Machine-learning estimates, not calculations

- SiC (P63mc), Co migration by the interstitial mechanism, 4H, charge +1: surrogate HSE06 hybrid DFT migration barrier 2.23 eV
- ferroelectric orthorhombic hafnium(IV) oxide, Ti_{Hf}–Hfᵢ: ML-HSE06 hybrid DFT pairing energy (positive = bound) for (Ti_{Hf}–Hfᵢ)•••• from Ti_{Hf}× + Hfᵢ•••• 0.86 eV